# Predictions of a model fitted to DFT for possibly hypothetical materials

ML-r²SCAN predicts that Al₂MoO₄(SeO₃)₂ [Pnma] has a vibrational Helmholtz free energy at 100 K of 78.2 meV per atom.

ML-r²SCAN predicts that Mg₃F [P2₁/m] has a L* of 89.1.